Properties predicted by machine learning for materials that may not exist (not simulated directly)

We ran ML-r²SCAN on monoclinic Cu1 S4 Y2 (P21/c, monoclinic) (remark: without LO-TO splitting) and found that its highest zone-center phonon frequency is 381 cm⁻¹.
We ran ML-r2SCANh on Sr12Be2Zn16Cd9N26 (P3m1) and found that its formation energy is -0.4 eV per atom.
When cubic In1 Li2 Pd1 (F-43m, cubic) is calculated with ML-r²SCAN, the resistivity at 300 K is 8 μΩ cm.
When Ge vacancy in Zn2GeSiAs4 (I-4) is calculated with ML-HSE06 (remark: further charges may be stable), the transition level above valence band (+1/0) is 0.4 eV.